Task: estimate the ML-DFT (r2SCAN) result for Ba2ZrO4 (I4/mmm, tetragonal).
Answer: optical permittivity ε_opt 4.12